| Compound | Symmetry | Case | Theory | Remark | Result |
|---|---|---|---|---|---|
| Ba₂TiSi₂O₈ | P4bm | barium-site yttrium | ML-hybrid DFT (HSE06) | further charges may be stable | ε(0/-1) − Ev 5.66 eV |
| In₀.₂₅Al₀.₁₂₅Ga₀.₆₂₅As/In₀.₁₈₇₅Al₀.₆₂₅Ga₀.₁₈₇₅As₀.₆₈₇₅Sb₀.₃₁₂₅ heterostructure, strained to AlAs₀.₆₈₇₅Sb₀.₃₁₂₅ (001) | - | - | ML-HSE06 + SOC | this method failed a lab check | valence band offset of the first layer with respect to the second layer -0.10 eV |
| InₓAl₁₋ₓAs (x = 0.4375)/InP heterostructure, strained to In₀.₃₁₂₅Al₀.₆₈₇₅As (110) | - | - | ML-HSE06 + SOC | this method failed a lab check | valence band offset of the first layer with respect to the second layer 0.11 eV |
| a-(Ta₂O₅)₀.₄₈₈(HfO₂)₀.₄₅(Nb₂O₅)₀.₀₆₂ | - | - | ML-DFT (r2SCAN) | a learned potential made the glass | low-frequency dielectric constant 18.4 |
| ordered Mg₀.₇₅Zn₀.₂₅Te | P4̄3m | tellurium-on-zinc antisite defect | ML-r²SCAN+rVV10 with HSE06 band edges | further charges may be stable | ε(0/-1) − Ev 1.85 eV |
| amorphous Co47Ni37B16 | - | - | ML-DFT (r2SCAN) | a learned potential made the glass | mass per unit volume 8.51 g/cm3 |
| a-Si₁₀Sb₄₂Te₈S₄₀ (at.%) | - | - | ML-r²SCAN+D3 | a learned potential made the glass | predicted energy gap excluding band tails 1.46 eV |
| BeS(110) [F4̄3m] with an In(001) [I4/mmm] overlayer | - | - | ML-r²SCAN+rVV10 | this method failed a lab check | ideal work of separation 0.29 J/m² |
| K₄PdP₂S₈ | P1̄ | vacancy on the palladium sublattice | ML-r²SCAN+rVV10 with HSE06 band edges | further charges may be stable | ε(0/-1) − Ev 1.23 eV |
| I4/m CsAgO(101) on P42/mnm SnO2(100) | - | - | ML-r²SCAN+rVV10 | this method failed a lab check | ideal work of separation 0.50 J/m² |
| a-SiO₂–Al₂O₃–Y₂O₃ (86.4 mol% SiO₂, 9.7 mol% Al₂O₃, 4 mol% Y₂O₃) | - | - | ML-r²SCAN with HSE06's shift | a learned potential made the glass; this method failed a lab check | predicted optical band gap Eg from the Tauc plot 6.74 eV |
| SiGe2PbO8 | Pnma | - | ML-DFT (r2SCAN) | - | predicted bandgap energy 1.23 eV |